Estimates, from a fitted model

ML-estimated highest optical phonon frequency [cm^-1]:
Co6S26Fe5Ru9 = 400
CrSnSe3 = 290
CdCu2S2O8 = 1200
AgBi(HfSe3)2 = 220
SrHfNCl3 = 580
BaTiOS2 (C2221) = 620
CuZr2C = 570
Fe2TeS (P4/nmm, tetragonal) = 370